{"formula": "interface between largely disordered CdSc and HfO₂", "xc": "ML-r2SCAN", "remark": "a learned potential made the glass; this method failed a lab check", "Φm,eff [eV]": 3.4}
{"formula": "interface between PbSn and SiO₂", "xc": "ML-r2SCAN", "remark": "a learned potential made the glass; this method failed a lab check", "Φm,eff [eV]": 4.0}
{"formula": "interface between crystalline Tc and ZrO₂", "xc": "ML-r2SCAN", "remark": "a learned potential made the glass; this method failed a lab check", "Φm,eff [eV]": 4.2}
{"formula": "crystalline Ta3HfC4 on amorphous Al2O3", "xc": "ML-r2SCAN", "remark": "a learned potential made the glass; this method failed a lab check", "Φm,eff [eV]": 3.8}
{"formula": "largely disordered AgFe on amorphous Al2O3 with 4.5 O/nm² between them", "xc": "ML-r2SCAN", "remark": "a learned potential made the glass; this method failed a lab check", "Φm,eff [eV]": 5.2}
{"formula": "interface between Ag₃Sn and HfO₂", "xc": "ML-r2SCAN", "remark": "a learned potential made the glass; this method failed a lab check", "Φm,eff [eV]": 4.2}
{"formula": "Ca3Au on amorphous HfO2", "xc": "ML-r2SCAN", "remark": "a learned potential made the glass; this method failed a lab check", "Φm,eff [eV]": 3.3}
{"formula": "interface between AlCa and ZrO₂, interfacial oxygen 7 nm⁻²", "xc": "ML-r2SCAN", "remark": "a learned potential made the glass; this method failed a lab check", "Φm,eff [eV]": 3.5}
{"formula": "crystalline HfVN2 on amorphous HfSiO4 with 2 O/nm² between them", "xc": "ML-r2SCAN", "remark": "a learned potential made the glass; this method failed a lab check", "Φm,eff [eV]": 4.2}
{"formula": "interface between largely disordered Ni₃Hf and ZrO₂", "xc": "ML-r2SCAN", "remark": "a learned potential made the glass; this method failed a lab check", "Φm,eff [eV]": 3.8}
{"formula": "interface between crystalline Ti and ZrO₂, interfacial oxygen 7 nm⁻²", "xc": "ML-r2SCAN", "remark": "a learned potential made the glass; this method failed a lab check", "Φm,eff [eV]": 3.6}
{"formula": "interface between Bi₃Ru and HfO₂, interfacial oxygen 2 nm⁻²", "xc": "ML-r2SCAN", "remark": "a learned potential made the glass; this method failed a lab check", "Φm,eff [eV]": 4.7}
{"formula": "Zn3V on amorphous HfO2", "xc": "ML-r2SCAN", "remark": "a learned potential made the glass; this method failed a lab check", "Φm,eff [eV]": 3.8}
{"formula": "interface between largely disordered AlLu and Al₂O₃, interfacial oxygen 2 nm⁻²", "xc": "ML-r2SCAN", "remark": "a learned potential made the glass; this method failed a lab check", "Φm,eff [eV]": 3.2}
{"formula": "RuZr on amorphous SiO2", "xc": "ML-r2SCAN", "remark": "a learned potential made the glass; this method failed a lab check", "Φm,eff [eV]": 3.7}
{"formula": "interface between InW and ZrO₂, interfacial oxygen 4.5 nm⁻²", "xc": "ML-r2SCAN", "remark": "a learned potential made the glass; this method failed a lab check", "Φm,eff [eV]": 4.3}
{"formula": "interface between Au₃Mo and HfSiO₄, interfacial oxygen 4.5 nm⁻²", "xc": "ML-r2SCAN", "remark": "a learned potential made the glass; this method failed a lab check", "Φm,eff [eV]": 5.7}
{"formula": "interface between Ir₃Rh and Al₂O₃", "xc": "ML-r2SCAN", "remark": "a learned potential made the glass; this method failed a lab check", "Φm,eff [eV]": 5.0}
{"formula": "interface between Pb₃Nb and Al₂O₃, interfacial oxygen 7 nm⁻²", "xc": "ML-r2SCAN", "remark": "a learned potential made the glass; this method failed a lab check", "Φm,eff [eV]": 4.8}
{"formula": "largely disordered Zr3Ni on amorphous Al2O3 with 4.5 O/nm² between them", "xc": "ML-r2SCAN", "remark": "a learned potential made the glass; this method failed a lab check", "Φm,eff [eV]": 3.5}
{"formula": "interface between crystalline Cu₃Ir and HfO₂, interfacial oxygen 2 nm⁻²", "xc": "ML-r2SCAN", "remark": "a learned potential made the glass; this method failed a lab check", "Φm,eff [eV]": 5.2}
{"formula": "interface between ZrSi₃ and Al₂O₃, interfacial oxygen 7 nm⁻²", "xc": "ML-r2SCAN", "remark": "a learned potential made the glass; this method failed a lab check", "Φm,eff [eV]": 4.2}
{"formula": "interface between crystalline Hf₃NbC₄ and ZrO₂", "xc": "ML-r2SCAN", "remark": "a learned potential made the glass; this method failed a lab check", "Φm,eff [eV]": 4.1}
{"formula": "interface between crystalline HfNbC₂ and HfO₂", "xc": "ML-r2SCAN", "remark": "a learned potential made the glass; this method failed a lab check", "Φm,eff [eV]": 4.0}
{"formula": "interface between CoSr and HfO₂", "xc": "ML-r2SCAN", "remark": "a learned potential made the glass; this method failed a lab check", "Φm,eff [eV]": 3.3}
{"formula": "interface between largely disordered Au₃Tc and HfO₂", "xc": "ML-r2SCAN", "remark": "a learned potential made the glass; this method failed a lab check", "Φm,eff [eV]": 4.8}
{"formula": "interface between GaSi and SiO₂", "xc": "ML-r2SCAN", "remark": "a learned potential made the glass; this method failed a lab check", "Φm,eff [eV]": 4.2}
{"formula": "interface between BiY and Al₂O₃", "xc": "ML-r2SCAN", "remark": "a learned potential made the glass; this method failed a lab check", "Φm,eff [eV]": 3.4}
{"formula": "interface between Mo₃Sc and SiO₂", "xc": "ML-r2SCAN", "remark": "a learned potential made the glass; this method failed a lab check", "Φm,eff [eV]": 3.5}
{"formula": "crystalline Nb3Re on amorphous ZrO2", "xc": "ML-r2SCAN", "remark": "a learned potential made the glass; this method failed a lab check", "Φm,eff [eV]": 3.8}
{"formula": "Ru3Mn on amorphous SiO2", "xc": "ML-r2SCAN", "remark": "a learned potential made the glass; this method failed a lab check", "Φm,eff [eV]": 4.4}
{"formula": "interface between Cr₃In and SiO₂", "xc": "ML-r2SCAN", "remark": "a learned potential made the glass; this method failed a lab check", "Φm,eff [eV]": 4.2}